Estimates from a network trained on simulations for possibly hypothetical materials (not simulated directly):

Q: What does ML-DFT-r2SCAN give for Hf₄Ta₁₁Ti₃₃N₂₄ (space group P4₂/mcm)?
A: The bulk modulus K is 231 GPa.

Task: estimate the ML-r2SCAN+rVV10 with HSE06 band edges result for cubic MgPd(110) on cubic GaP(110) (remark: this method failed a lab check).
Answer: E_c − E_F at the interface 1.19 eV

Task: estimate the ML-DFT-r2SCAN result for BaAl₃Ge₂ (space group C2/m).
Answer: formation energy -0.32 eV per atom

Task: estimate the ML-DFT-PBEsol result for the (122) facet of Y₂Si₂B (space group Amm2).
Answer: electron work function 3.63 eV

Task: estimate the ML-DFT-HSE06 result for an interstitial Cu atom (Cuᵢ) in beta-RbNdMo₂O₈ (remark: further charges may be stable; 4f levels left out).
Answer: (+1/0) charge transition level above the VBM 4.13 eV

Q: What does ML-DFT-r2SCAN give for LuMgAlO4 (space group Pnma)?
A: The valence-band hole effective mass is 2.55 m_0.

Q: What does an ML model of the study of a defect (r2SCAN+rVV10, against HSE06's band edges) give for an interstitial S atom (Sᵢ) in ordered GeTe₀.₂₅Se₀.₇₅ (space group R3m) (remark: further charges may be stable)?
A: The mid-gap defect formation energy in the most favourable chemical-potential limit is 1.38 eV.

Q: What does ML-DFT-r2SCAN give for non-crystalline magnesium germanium tin niobium oxide (Mg₀.₇Ge₀.₁₆Sn₀.₁Nb₀.₀₄O₁.₃₂) (remark: a learned potential made the glass)?
A: The ε(0) is 11.4.